Learned estimates of DFT results for possibly hypothetical materials (not first-principles results):

compound, method, remark, hole barrier from the first layer into the second [eV]
"In₀.₀₆₂₅Al₀.₀₆₂₅Ga₀.₈₇₅P/Ge₀.₅₃₁₂₅Si₀.₄₆₈₇₅ heterojunction, pseudomorphic on GaAs(110)", ML-HSE06 + spin-orbit coupling, this method failed a lab check, -0.60
"In₀.₁₈₇₅Al₀.₃₁₂₅Ga₀.₅Sb/In₀.₈₁₂₅Ga₀.₁₈₇₅As₀.₅P₀.₅ heterojunction, pseudomorphic on InP(001)", ML-HSE06 + spin-orbit coupling, this method failed a lab check, 0.99
Ge0.96875Sn0.03125/GaAs on In0.1875Al0.125Ga0.6875As(110), ML-HSE06 + spin-orbit coupling, this method failed a lab check, 0.61
"CdSe₀.₆₂₅S₀.₃₇₅/In₀.₈₁₂₅Al₀.₁₈₇₅As₀.₈₇₅P₀.₁₂₅ heterojunction, pseudomorphic on AlSb(001)", ML-HSE06 + spin-orbit coupling, this method failed a lab check, -0.84
"AlP₀.₄₃₇₅As₀.₅₆₂₅/Ga₀.₅₆₂₅In₀.₄₃₇₅P heterojunction, pseudomorphic on GaP(001)", ML-HSE06 + spin-orbit coupling, this method failed a lab check, -0.32
"MgSe₀.₀₆₂₅S₀.₉₃₇₅/Ga₀.₂₅Al₀.₇₅As heterojunction, pseudomorphic on GaAs(001)", ML-HSE06 + spin-orbit coupling, this method failed a lab check, -2.16
"InP/Cd₀.₃₁₂₅Mg₀.₆₈₇₅Se₀.₈₇₅Te₀.₁₂₅ heterojunction, pseudomorphic on ZnTe(001)", ML-HSE06 + spin-orbit coupling, this method failed a lab check, 0.77
"Al₀.₁₂₅In₀.₈₇₅As/In₀.₁₈₇₅Al₀.₀₆₂₅Ga₀.₇₅As₀.₅Sb₀.₅ heterojunction, pseudomorphic on InP(001)", ML-HSE06 + spin-orbit coupling, this method failed a lab check, -0.39
"Si₀.₅₃₁₂₅Ge₀.₃₄₃₇₅Sn₀.₁₂₅/ZnTe₀.₁₂₅Se₀.₈₇₅ heterojunction, pseudomorphic on Ge(001)", ML-HSE06 + spin-orbit coupling, this method failed a lab check, 1.00
"In₀.₃₇₅Ga₀.₆₂₅As₀.₀₆₂₅Sb₀.₉₃₇₅/In₀.₇₅Al₀.₂₅As₀.₇₅Sb₀.₂₅ heterojunction, pseudomorphic on In₀.₁₂₅Al₀.₈₇₅Sb(001)", ML-HSE06 + spin-orbit coupling, this method failed a lab check, 0.40
"In₀.₁₈₇₅Al₀.₆₈₇₅Ga₀.₁₂₅P/GaSb₀.₀₆₂₅P₀.₉₃₇₅ heterojunction, pseudomorphic on AlAs₀.₈₁₂₅P₀.₁₈₇₅(001)", ML-HSE06 + spin-orbit coupling, this method failed a lab check, -0.62
"Al₀.₉₃₇₅Ga₀.₀₆₂₅P₀.₂₅Sb₀.₇₅/InP heterojunction, pseudomorphic on InP(001)", ML-HSE06 + spin-orbit coupling, this method failed a lab check, 0.68
"Ga₀.₄₃₇₅In₀.₅₆₂₅As/InSb₀.₁₂₅As₀.₈₇₅ heterojunction, pseudomorphic on In₀.₃₁₂₅Ga₀.₆₈₇₅As(001)", ML-HSE06 + spin-orbit coupling, this method failed a lab check, -0.34
"InAs/Mg₀.₇₅Hg₀.₂₅Se heterojunction, pseudomorphic on InP(001)", ML-HSE06 + spin-orbit coupling, this method failed a lab check, 1.25
Al0.4375Ga0.5625As/In0.25Ga0.75As on GaAs(001), ML-HSE06 + spin-orbit coupling, this method failed a lab check, -0.35
"CdTe/Hg₀.₁₂₅Zn₀.₃₇₅Mg₀.₅S₀.₁₂₅Te₀.₈₇₅ heterojunction, pseudomorphic on CdS₀.₅Te₀.₅(001)", ML-HSE06 + spin-orbit coupling, this method failed a lab check, 0.46
ZnSe/Zn0.3125Mg0.6875S0.875Te0.125 on GaAs(110), ML-HSE06 + spin-orbit coupling, this method failed a lab check, 0.47
"In₀.₂₅Al₀.₀₆₂₅Ga₀.₆₈₇₅Sb/In₀.₅Al₀.₃₇₅Ga₀.₁₂₅As heterojunction, pseudomorphic on InAs(110)", ML-HSE06 + spin-orbit coupling, this method failed a lab check, 0.81
"InP/In₀.₃₁₂₅Al₀.₆₈₇₅As₀.₇₅Sb₀.₂₅ heterojunction, pseudomorphic on In₀.₅Ga₀.₅As(001)", ML-HSE06 + spin-orbit coupling, this method failed a lab check, -0.45
Ge0.875Sn0.125/Si0.53125Ge0.46875 on Ge(001), ML-HSE06 + spin-orbit coupling, this method failed a lab check, 0.56
"Al₀.₁₂₅Ga₀.₈₇₅As₀.₁₂₅P₀.₈₇₅/Ga₀.₆₈₇₅In₀.₃₁₂₅P heterojunction, pseudomorphic on GaAs(110)", ML-HSE06 + spin-orbit coupling, this method failed a lab check, 0.07
Al0.25Ga0.75As0.625P0.375/In0.1875Ga0.8125As on GaAs(001), ML-HSE06 + spin-orbit coupling, this method failed a lab check, -0.34
AlSb/In0.625Al0.375As0.9375P0.0625 on AlAs0.25Sb0.75(110), ML-HSE06 + spin-orbit coupling, this method failed a lab check, 0.47
Si0.25Ge0.75/Si0.8125Ge0.1875 on Si(110), ML-HSE06 + spin-orbit coupling, this method failed a lab check, 0.61